- a-Ge₀.₄₅Se₀.₃₆Si₀.₁₂As₀.₀₇: ML-HSE06 (remark: a learned potential made the glass) predicted band gap Eg excluding band-tail states 1.69 eV
- amorphous As59Ta36Y5 oxide: ML-r2SCAN (remark: a learned potential made the glass) predicted Eg including tail states 3.52 eV